According to ML-r²SCAN, monoclinic Sc8PdSr7Te8O48 in C2, No. 5 has a predicted E_gap of 1.9 eV. At the ML-r²SCAN level, Zr5Sc15Al8Si4 in Fmmm shows a G-modulus of 58 GPa. At the ML-r²SCAN level, monoclinic Ba-Mg-Zn compound BaMg6Zn3 in P2_1/m, No. 11 shows a bulk modulus of 38 GPa. According to ML-r²SCAN, monoclinic Ba-Au-Zn compound Ba3Au4Zn2(112) in C2/m, No. 12 has a surface energy per unit area of 0.6 J/m^2.